# Neural-network predictions

La1 Rh1 Si3 (space group I4mm) / ML-DFT-r2SCAN / resistivity scaling figure of merit ρλ for the best axis: 16.4 ×10⁻¹⁶ Ω m²